Q: What does ML-DFT (PBEsol) give for Ti5Nb2Rh intermetallic (space group Pca21)?
A: The bulk modulus is 149 GPa.

Q: What does ML-DFT (r2SCAN) give for the yttrium scandium niobium boride Y7Sc7Nb2B32 (space group P6/mmm)?
A: The bulk modulus is 194 GPa.